# Surrogate-model predictions (not calculations)

the InAl₂N₃ (001) surface [Cmc2₁] was studied in ML-r²SCAN, where its VBM depth below vacuum equals 5.6 eV. The (100) surface of Cs2AgSeCl [F-43m] was studied in ML-r²SCAN, where its VBM depth below vacuum equals 3.7 eV. the RbLiCuSi₄O₁₀ (011̄) surface [P1̄] was studied in ML-r²SCAN, where its VBM depth below vacuum equals 5.5 eV. the BaIn₂O₄ (100) surface [Pnma] was studied in ML-r²SCAN, where its VBM depth below vacuum equals 3.5 eV. Within ML-r²SCAN, the Ho₂MgTiO₆ (111) surface [P2₁/c] (remark: 4f levels left out) is found to have a VBM depth below vacuum of 6.6 eV. Within ML-r²SCAN, the Ag₂Te₄O₁₁ (012) surface [Pmmn] is found to have a VBM depth below vacuum of 6.0 eV. Within ML-r²SCAN, the MgCd₂Te₃ (010) surface [Imm2] is found to have a VBM depth below vacuum of 5.8 eV. The (102) surface of MgIn2GeCl4 [I-42m] was studied in ML-r²SCAN, where its VBM depth below vacuum equals 5.3 eV. the PrAg₃S₃ (134̄1) surface [R3̄] was studied in ML-r²SCAN (remark: 4f levels left out), where its VBM depth below vacuum equals 5.2 eV. Within ML-r²SCAN, the Li₃Zn₂Be₂Al₃O₁₀ (110) surface [I4̄2d] is found to have a VBM depth below vacuum of 5.9 eV. the SrCa(O₂)₂ (101̄) surface [C2/m] was studied in ML-r²SCAN, where its VBM depth below vacuum equals 4.9 eV. Within ML-r²SCAN, the Mg₂ScTi₂TaO₁₀ (101) surface [Pbcm] is found to have a VBM depth below vacuum of 6.7 eV.